A fitted model's guesses for materials that may not exist (not calculations)

Calculations on Y8Rh3IrAu4 (R-3m) with ML-r2SCAN yield a minimum plasma frequency of 4.5 eV.
Calculations on Nb35Rh28SnZn7Zr5 (Cm) with ML-r2SCAN yield a minimum plasma frequency of 2.0 eV.
With ML-r2SCAN, we obtain for Sr2Pt4ZnGe3 (P-4m2) a minimum plasma frequency of 3.3 eV.
Calculations on La8Pd5Pt (I-4) with ML-r2SCAN yield a minimum plasma frequency of 1.7 eV.
With ML-r2SCAN, we obtain for Cu3Ge2Sr4Zn3 (Fmmm) a minimum plasma frequency of 1.7 eV.
Calculations on InPbS4Ti (Pnma) with ML-r2SCAN+rVV10 yield a minimum plasma frequency of 0.5 eV.
Calculations on Ag4Zn2Zr5 (Immm) with ML-r2SCAN yield a minimum plasma frequency of 2.0 eV.
With ML-r2SCAN, we obtain for Ba3Ga4Pt2 (C2/m) a minimum plasma frequency of 2.0 eV.
Calculations on Au4Rh4YZn4 (P4/mmm) with ML-r2SCAN yield a minimum plasma frequency of 3.4 eV.
With ML-r2SCAN, we obtain for LaPd2Sn3 (P6/mmm) a minimum plasma frequency of 4.3 eV.
With ML-r2SCAN, we obtain for InLi4Mn2Pd (R-3m) a minimum plasma frequency of 3.9 eV.
With ML-r2SCAN, we obtain for Li6Dy6Zn6Ni8Ge11 (P3m1) a minimum plasma frequency of 1.8 eV.